At the ML-r2SCAN with HSE06's shift level, amorphous Zr83P17 oxide (remark: a learned potential made the glass; this method failed a lab check) shows a predicted Tauc bandgap E_g of 5.2 eV.
At the ML-r2SCAN with HSE06's shift level, amorphous Hf76Zr18Mo6 oxide (remark: a learned potential made the glass; this method failed a lab check) shows a predicted Tauc bandgap E_g of 4.2 eV.
At the ML-r2SCAN with HSE06's shift level, glassy Y–Sr–Zr–O–N (19.7 at.% Y, 19.2 at.% Sr, 8 at.% Zr, 30.3 at.% O and 22.9 at.% N) (remark: a learned potential made the glass; this method failed a lab check) shows a predicted Tauc bandgap E_g of 2.9 eV.
At the ML-r2SCAN with HSE06's shift level, glassy B–Y–Ti–O (29.5 at.% B, 6.3 at.% Y, 3.5 at.% Ti and 60.7 at.% O) (remark: a learned potential made the glass; this method failed a lab check) shows a predicted Tauc bandgap E_g of 4.6 eV.